# Surrogate-model predictions (not simulated directly)

ML-r²SCAN predicts that a (0001)-oriented surface of GePdTe<sub>4</sub> (P-3m1, trigonal) has an E<sub>surf</sub> of 0.16 J m⁻².
ML-r²SCAN predicts that a (110)-oriented surface of Ge<sub>16</sub>Hf<sub>7</sub>O<sub>48</sub>Pd (P2, monoclinic) has an E<sub>surf</sub> of 1.10 J m⁻².
ML-r²SCAN predicts that the (0001) surface of Ta2CAs2 (R-3m) has an E<sub>surf</sub> of 0.05 J m⁻².
ML-r²SCAN predicts that a (031)-oriented surface of Mo<sub>2</sub>N<sub>4</sub>Ti (Pnnm, orthorhombic) has an E<sub>surf</sub> of 2.26 J m⁻².
ML-r²SCAN+U predicts that a (10-11)-oriented surface of FeNaO<sub>6</sub>Sr<sub>3</sub> (R-3c, rhombohedral) has an E<sub>surf</sub> of 1.21 J m⁻².
ML-GGA-PBEsol gives the (100) surface of MgAl3SiN5 (P21) an E<sub>surf</sub> of 2.09 J m⁻².
ML-r²SCAN+U+rVV10 gives a (110)-oriented surface of CuO<sub>4</sub>Re (P-43m, cubic) an E<sub>surf</sub> of 0.41 J m⁻².
ML-r²SCAN gives a (001)-oriented surface of CaGa<sub>2</sub>O<sub>6</sub>Th (Pmc2<sub>1</sub>, orthorhombic) an E<sub>surf</sub> of 1.33 J m⁻².
ML-r²SCAN gives the (001) surface of GdAlO3 (Pnma) an E<sub>surf</sub> of 1.75 J m⁻².
ML-r²SCAN predicts that the (11-20) facet of Zn3RuTb2 (R-3m, #166) has an E<sub>surf</sub> of 1.36 J m⁻².
ML-r²SCAN+rVV10 gives a (31-3)-oriented surface of AuSb<sub>2</sub>Se (C2/m, monoclinic) an E<sub>surf</sub> of 0.47 J m⁻².
ML-r²SCAN gives the (110) surface of YbThGe2O7 (C2) an E<sub>surf</sub> of 0.89 J m⁻².